Task: estimate the ML-HSE06 + SOC result for Si1−xGex (x = 0.125)/Rh, (001) orientation, at the in-plane lattice constant of Ge (remark: this method failed a lab check).
Answer: valence band offset (Si0.875Ge0.125 relative to Rh) 0.39 eV

Q: What does ML-HSE06 + SOC give for Hg0.25Mg0.75S0.4375Se0.5625/InP, (110) orientation, at the in-plane lattice constant of InP (remark: this method failed a lab check)?
A: The valence band offset (Hg0.25Mg0.75S0.4375Se0.5625 relative to InP) is -0.94 eV.

Q: What does ML-HSE06 + SOC give for MgS1−xSex (x = 0.5625)/HgxZn1−xSe (x = 0.3125), (001) orientation, at the in-plane lattice constant of Cd0.5625Mg0.4375S (remark: this method failed a lab check)?
A: The valence band offset (MgS0.4375Se0.5625 relative to Hg0.3125Zn0.6875Se) is -1.25 eV.

Task: estimate the ML-HSE06 + SOC result for In0.75Ga0.25As0.8125P0.1875/MgS1−xSex (x = 0.8125), (110) orientation, at the in-plane lattice constant of Hg0.1875Cd0.8125S (remark: this method failed a lab check).
Answer: valence band offset (In0.75Ga0.25As0.8125P0.1875 relative to MgS0.1875Se0.8125) 1.91 eV

Q: What does ML-HSE06 + SOC give for ZnxCd1−xSe (x = 0.6875)/Ge, (001) orientation, at the in-plane lattice constant of Zn0.75Cd0.25Se (remark: this method failed a lab check)?
A: The valence band offset (Zn0.6875Cd0.3125Se relative to Ge) is -1.43 eV.

Q: What does ML-HSE06 + SOC give for AlxGa1−xP (x = 0.8125)/AlAs1−xPx (x = 0.1875), (110) orientation, at the in-plane lattice constant of GaAs (remark: this method failed a lab check)?
A: The valence band offset (Al0.8125Ga0.1875P relative to AlAs0.8125P0.1875) is -0.18 eV.

Q: What does ML-HSE06 + SOC give for In0.75Ga0.25As0.8125Sb0.1875/ZnS0.375Se0.3125Te0.3125, (001) orientation, at the in-plane lattice constant of GaAs (remark: this method failed a lab check)?
A: The valence band offset (In0.75Ga0.25As0.8125Sb0.1875 relative to ZnS0.375Se0.3125Te0.3125) is 1.02 eV.

Task: estimate the ML-HSE06 + SOC result for InAs/AlxGa1−xAs (x = 0.5), (001) orientation, at the in-plane lattice constant of In0.25Ga0.75As (remark: this method failed a lab check).
Answer: valence band offset (InAs relative to Al0.5Ga0.5As) 0.45 eV

Q: What does ML-HSE06 + SOC give for GaAs1−xPx (x = 0.0625)/AlAs0.4375P0.375Sb0.1875, (001) orientation, at the in-plane lattice constant of GaAs (remark: this method failed a lab check)?
A: The valence band offset (GaAs0.9375P0.0625 relative to AlAs0.4375P0.375Sb0.1875) is 0.31 eV.

Q: What does ML-HSE06 + SOC give for AlxGa1−xAs (x = 0.875)/In0.375Al0.625As0.75Sb0.25, (001) orientation, at the in-plane lattice constant of In0.25Al0.75Sb (remark: this method failed a lab check)?
A: The valence band offset (Al0.875Ga0.125As relative to In0.375Al0.625As0.75Sb0.25) is -0.13 eV.

Task: estimate the ML-HSE06 + SOC result for CdTe/InxGa1−xSb (x = 0.5), (001) orientation, at the in-plane lattice constant of CdTe (remark: this method failed a lab check).
Answer: valence band offset (CdTe relative to In0.5Ga0.5Sb) -0.76 eV

Task: estimate the ML-HSE06 + SOC result for Al0.9375Ga0.0625As0.1875Sb0.8125/GaP on InP(001) (remark: this method failed a lab check).
Answer: valence band offset (Al0.9375Ga0.0625As0.1875Sb0.8125 relative to GaP) 0.37 eV

Q: What does ML-HSE06 + SOC give for InxGa1−xAs (x = 0.5625)/Zn0.3125Cd0.375Mg0.3125S0.6875Se0.3125, (001) orientation, at the in-plane lattice constant of InP (remark: this method failed a lab check)?
A: The valence band offset (In0.5625Ga0.4375As relative to Zn0.3125Cd0.375Mg0.3125S0.6875Se0.3125) is 1.35 eV.

Q: What does ML-HSE06 + SOC give for In0.125Al0.3125Ga0.5625N/In0.3125Al0.4375Ga0.25N, (10−10) orientation, at the in-plane lattice constant of GaN (remark: this method failed a lab check)?
A: The valence band offset (In0.125Al0.3125Ga0.5625N relative to In0.3125Al0.4375Ga0.25N) is -0.14 eV.

Q: What does ML-HSE06 + SOC give for CdS1−xSex (x = 0.125)/In0.4375Ga0.5625As0.125Sb0.875, (001) orientation, at the in-plane lattice constant of InP (remark: this method failed a lab check)?
A: The valence band offset (CdS0.875Se0.125 relative to In0.4375Ga0.5625As0.125Sb0.875) is -2.11 eV.

Q: What does ML-HSE06 + SOC give for In0.3125Ga0.6875As/Al0.5Ga0.5As0.75P0.25 on AlAs0.5P0.5(001) (remark: this method failed a lab check)?
A: The valence band offset (In0.3125Ga0.6875As relative to Al0.5Ga0.5As0.75P0.25) is 0.58 eV.

Task: estimate the ML-HSE06 + SOC result for Al0.125Ga0.875N/In0.125Ga0.875N on In0.3125Al0.5625Ga0.125N(0001) (remark: this method failed a lab check).
Answer: valence band offset (Al0.125Ga0.875N relative to In0.125Ga0.875N) -0.10 eV

Task: estimate the ML-HSE06 + SOC result for AlxGa1−xAs (x = 0.5625)/GaAs1−xPx (x = 0.25), (110) orientation, at the in-plane lattice constant of ZnSe0.9375Te0.0625 (remark: this method failed a lab check).
Answer: valence band offset (Al0.5625Ga0.4375As relative to GaAs0.75P0.25) -0.26 eV

Q: What does ML-HSE06 + SOC give for InxGa1−xAs (x = 0.3125)/AlAs, (001) orientation, at the in-plane lattice constant of AlP (remark: this method failed a lab check)?
A: The valence band offset (In0.3125Ga0.6875As relative to AlAs) is 0.75 eV.

Task: estimate the ML-HSE06 + SOC result for InAs/AlAs1−xSbx (x = 0.375), (001) orientation, at the in-plane lattice constant of InAs (remark: this method failed a lab check).
Answer: valence band offset (InAs relative to AlAs0.625Sb0.375) -0.03 eV

Task: estimate the ML-HSE06 + SOC result for InAs/Al0.4375Ga0.5625As0.5Sb0.5, (001) orientation, at the in-plane lattice constant of In0.375Al0.625Sb (remark: this method failed a lab check).
Answer: valence band offset (InAs relative to Al0.4375Ga0.5625As0.5Sb0.5) -0.24 eV

Task: estimate the ML-HSE06 + SOC result for In0.8125Al0.0625Ga0.125P/In0.8125Ga0.1875As0.6875P0.3125, (001) orientation, at the in-plane lattice constant of Al0.5Ga0.5As0.25Sb0.75 (remark: this method failed a lab check).
Answer: valence band offset (In0.8125Al0.0625Ga0.125P relative to In0.8125Ga0.1875As0.6875P0.3125) -0.20 eV

Task: estimate the ML-HSE06 + SOC result for GaAs0.9375P0.0625/GaAs on Si0.375Ge0.625(110) (remark: this method failed a lab check).
Answer: valence band offset (GaAs0.9375P0.0625 relative to GaAs) -0.04 eV

Q: What does ML-HSE06 + SOC give for MgS1−xSex (x = 0.125)/ZnxCd1−xS (x = 0.4375), (001) orientation, at the in-plane lattice constant of InP (remark: this method failed a lab check)?
A: The valence band offset (MgS0.875Se0.125 relative to Zn0.4375Cd0.5625S) is -0.72 eV.